Surrogate-model predictions

According to ML-predicted DFT-HSE06, a hydrogen interstitial next to a vanadium interstitial in beta-gallium oxide in #12 has a binding energy Eb for neutral defects (energy released on pairing) of 0.27 eV.

According to surrogate HSE06, a complex of an interstitial Mn atom and an interstitial F atom at nearest-neighbour separation in germanium has a binding energy in the neutral charge state of 1.36 eV.

At the surrogate HSE06 level, substitutional Pd on the Si sublattice beside B in place of one Si atom in diamond cubic Si shows a binding energy for all-neutral constituents of 0.8 eV.

According to surrogate HSE06, a nearest-neighbor pair of a vacancy on the As site and Hf in place of one Ga atom in zinc-blende GaAs has a stabilization energy of the pair in Hf_Ga(+1) + v_As(+1) → Hf_Ga–v_As(+2) of 0.15 eV.